crystal, method, remark, electron Schottky barrier [eV]
"film of Pt(111) on SnO2(110), lattice match 3", ML-r2SCAN+rVV10 with HSE06 band edges, this method failed a lab check, 0.27
film of TiO(001) on Sb2Se3(100), ML-r2SCAN+rVV10 with HSE06 band edges, this method failed a lab check, 0.29
P6/mmm TaB2(10-11) on R3m InGaZnO4(11-20), ML-r2SCAN+rVV10 with HSE06 band edges, this method failed a lab check, 0.03
Fm-3m TiN(100) on R3m Ga3PO7(11-20), ML-r2SCAN+rVV10 with HSE06 band edges, this method failed a lab check, 1.26
Fm-3m Cu(100) on Fm-3m MgS(100), ML-r2SCAN+rVV10 with HSE06 band edges, this method failed a lab check, 1.11
"film of hexagonal NbN(10-11) on CoF2(100), lattice match 3", ML-r2SCAN+rVV10 with HSE06 band edges, this method failed a lab check, 2.24
film of NbAs2(001) on monoclinic ZrO2(111), ML-r2SCAN+rVV10 with HSE06 band edges, this method failed a lab check, 1.03
film of Au(110) on CdZnTe2(001) [zincblende (100)], ML-r2SCAN+rVV10 with HSE06 band edges, this method failed a lab check, 0.89